In place of calculations or measurements, all entries below give a machine-learned model's estimate of what the named method would yield. Some random noise has been added.

We consider Ge containing an extra Cu atom between lattice sites attached to a vacancy whose nearest neighbours include four As (remark: all defects neutral), for which the surrogate HSE06 interstitial-to-cluster binding energy is about 2.6 eV.
The surrogate HSE06 value of the association energy (energy released on pairing, with all species neutral) for the Al_i defect next to substitutional Sb on the Si site in β-Si3N4 is 1.6 eV.
For Rh(111) on zircon-type ZrSiO4(100) with B at 0.57 monolayer coverage trapped beneath the film (remark: not checked against measurements), surrogate r2SCAN gives the work of adhesion (energy per area to part the interface into relaxed surfaces, leaving the impurity where the energy is lower) as 0.4 J/m2.
Checked the surrogate HSE06 pair binding energy (neutral charge states, negative if unbound) for Mg on the Ge sublattice with B occupying one Ge site as its nearest neighbour in Ge and got about 0.91 eV.
For the Hf vacancy as a nearest neighbour of Mn substituting for Hf in monoclinic HfO2, we find the surrogate HSE06 pair binding energy (energy of the isolated neutral defects minus that of the neutral pair) to be 1.8 eV.
Surrogate HSE06 | an extra N atom between lattice sites as a nearest neighbour of a single Pd interstitial in bulk 2H-WSe2 | pair binding strength (energy by which the neutral pair lies below its separate neutral constituents) | 0.80 eV
Modelling one F atom in place of a host Ge atom as a nearest neighbour of Cu on the Ge sublattice in SiGe, ordered as zinc blende (the real alloy is random) with surrogate HSE06, one finds that the pair stabilization energy (energy saved by combining two neutral defects into a neutral complex) is 1.33 eV.
Surrogate r2SCAN predicts the relaxed interfacial work of separation for Au(001) deposited over S at a coverage of 1/4 ML on Ta2B(101) (CuAl2 structure) (remark: not checked against measurements) to be 1.6 J/m².
Using surrogate HSE06, we find that the defect-defect binding energy for a vacant O site as a nearest neighbour of one Ni atom in place of a host Ga atom in Ga2O3 (remark: all defects neutral) is 0.3 eV.
Within surrogate HSE06, the defect binding energy (pair and separate parts all uncharged, positive means bound) for SiGe with the Sc interstitial sitting right next to an extra H atom between lattice sites comes to 1.4 eV.
